Task: estimate the ML-r2SCAN+rVV10 result for CaCe2N3 (space group P63/mmc).
Answer: shear modulus 64 GPa

Q: What does ML-r²SCAN give for Pt2CoMn8 (space group P4/mmm)?
A: The shear modulus is 72 GPa.

Q: What does ML-r²SCAN give for ScHfS3 (space group P21/m)?
A: The shear modulus is 40.8 GPa.

Q: What does ML-r²SCAN give for Co2Sc5HfTm2C8 (space group #119)?
A: The shear modulus is 97 GPa.

Task: estimate the ML-r²SCAN result for CaCr6As4 (space group P-6m2).
Answer: shear modulus 53 GPa

Task: estimate the ML-r²SCAN result for W3C2O2 (space group #166).
Answer: shear modulus 111 GPa

Task: estimate the ML-r²SCAN result for Hf2Ca3O7 (space group #68).
Answer: shear modulus 81 GPa

Task: estimate the ML-r²SCAN result for NbTaN4 (space group #57).
Answer: shear modulus 139 GPa